Surrogate-model predictions

At the estimated r2SCAN+rVV10 level, V₆Si₅(010) [Ibam]/ScS(100) [Fm-3m] shows a work of separation of 2 J/m². According to estimated r2SCAN+rVV10, In(001) [I4/mmm]/Pt₂Si₃(10-10) [P6₃/mmc] has a work of separation of 1.4 J/m². At the estimated r2SCAN+rVV10 level, SrCuAs(0001) [P6₃/mmc]/CdS(11-20) [P6₃mc] shows a work of separation of 1.4 J/m². According to estimated r2SCAN+rVV10, CuGaS₂(110) [I-42d]/HfO₂(111) [Fm-3m] has a work of separation of 0.7 J/m². According to estimated r2SCAN+rVV10, YRh₂(100) [Fd-3m]/K₃AuO(100) [Pm-3m] (remark: this method failed a lab check: work of separation) has a work of separation of 1 J/m². According to estimated r2SCAN+rVV10, DyH₂(110) [Fm-3m]/MgI₂(0001) [P-3m1] (remark: this method failed a lab check: work of separation) has a work of separation of 0.2 J/m². At the estimated r2SCAN+rVV10 level, Rb₂S(110) [Fm-3m]/NiF₂(110) [P4₂/mnm] shows a work of separation of 0.6 J/m². At the estimated r2SCAN+rVV10 level, P63/m Nb3S4(10-10) on Pm-3m VTc(110) shows a work of separation of 2.4 J/m². At the estimated r2SCAN+rVV10 level, I-43d Cu15Si4(100) on I41md TaP(001) shows a work of separation of 4.2 J/m². According to estimated r2SCAN+rVV10, Cr₂AlC(10-10) [P6₃/mmc]/RbLuO₂(10-14) [R-3m] (remark: this method failed a lab check: work of separation) has a work of separation of 0.7 J/m². According to estimated r2SCAN+rVV10, P21/m Bi2In4S9(001) on Pnma YF3(010) has a work of separation of 0.5 J/m². At the estimated r2SCAN+rVV10 level, I41/amd Sn(100) on Fm-3m Co(111) shows a work of separation of 2.7 J/m². At the estimated r2SCAN+rVV10 level, BaMgF₄(010) [Cmc2₁]/ZnGa₂Te₄(100) [I-4] shows a work of separation of 0.2 J/m². According to estimated r2SCAN+rVV10, Cmcm TaB(010) on R-3 MgPSe3(0001) (remark: this method failed a lab check: work of separation) has a work of separation of 3 J/m². According to estimated r2SCAN+rVV10, F-43m AlSb(110) on F-43m GaP(110) has a work of separation of 0.9 J/m². At the estimated r2SCAN+rVV10 level, Cmcm LaRh(001) on Pnma Co2Si(001) shows a work of separation of 3.2 J/m². At the estimated r2SCAN+rVV10 level, CaCN₂(01-12) [R-3m]/CoF₂(101) [P4₂/mnm] shows a work of separation of 0.8 J/m². At the estimated r2SCAN+rVV10 level, Pm-3m TbMg(110) on F-43m ZnS(110) (remark: this method failed a lab check: work of separation) shows a work of separation of 1.9 J/m². At the estimated r2SCAN+rVV10 level, Immm Ti3B4(001) on I41md TaAs(001) shows a work of separation of 3.7 J/m². At the estimated r2SCAN+rVV10 level, Co(10-11) [P6₃/mmc]/Cu(111) [Fm-3m] shows a work of separation of 3.9 J/m². At the estimated r2SCAN+rVV10 level, PrB₆(111) [Pm-3m]/K₂Pt(110) [Fm-3m] (remark: this method failed a lab check: work of separation) shows a work of separation of 1 J/m². According to estimated r2SCAN+rVV10, Ho(10-10) [P6₃/mmc]/PrCd(100) [Pm-3m] has a work of separation of 2.3 J/m². At the estimated r2SCAN+rVV10 level, C2/c LaNbO4(110) on I41/amd NbBO4(110) shows a work of separation of 0.7 J/m². According to estimated r2SCAN+rVV10, Pt(110) [Fm-3m]/LiI(110) [Fm-3m] (remark: this method failed a lab check: work of separation) has a work of separation of 1.2 J/m². At the estimated r2SCAN+rVV10 level, Ir₃Ge₇(100) [Im-3m]/NbAs(001) [I4₁md] shows a work of separation of 3.6 J/m². According to estimated r2SCAN+rVV10, Cu(111) [Fm-3m]/MgPd(100) [Pm-3m] has a work of separation of 3.1 J/m². At the estimated r2SCAN+rVV10 level, YPt₂(110) [Fd-3m]/Sr₃Ti₂O₇(001) [I4/mmm] (remark: this method failed a lab check: work of separation) shows a work of separation of 1.7 J/m². At the estimated r2SCAN+rVV10 level, an AgMg(110) coating on Ca-terminated orthorhombic perovskite-structured CaSnO₃(010) (remark: this method failed a lab check: a work of adhesion's change between two substrates) shows a work of separation of 1.1 J/m². According to estimated r2SCAN+rVV10, Pm-3m TmAu(110) on P-1 HfZrO4(101) [baddeleyite (-101)] (remark: this method failed a lab check: work of separation) has a work of separation of 2.2 J/m². According to estimated r2SCAN+rVV10, ZrRh₃(100) [Pm-3m]/PaOBr₃(10-1) [C2/m] (remark: this method failed a lab check: work of separation) has a work of separation of 0.9 J/m². At the estimated r2SCAN+rVV10 level, Ca₄Sb₂O(001) [I4/mmm]/LaBr₃(11-20) [P6₃/m] shows a work of separation of 0.3 J/m². According to estimated r2SCAN+rVV10, HoTe(100) [Fm-3m]/Ra(110) [Im-3m] has a work of separation of 0.8 J/m².